Estimated by a model fitted to DFT

tetragonal BaZrN2 (001) with a hexagonal Er (0001) overlayer by surrogate r2SCAN+rVV10 (remark: this method failed a lab check: work of separation) → ideal work of separation 1.4 J/m2
tetragonal ZrAl3 (001) with a tetragonal NbRu (110) overlayer by surrogate r2SCAN+rVV10 → ideal work of separation 3.91 J/m2
monoclinic ZnSiO3 (100) with a cubic Al (111) overlayer by surrogate r2SCAN+rVV10 (remark: this method failed a lab check: work of separation) → ideal work of separation 1.48 J/m2
rhombohedral Ba2PCl (10-14) with a cubic BP (100) overlayer by surrogate r2SCAN+rVV10 → ideal work of separation 1.84 J/m2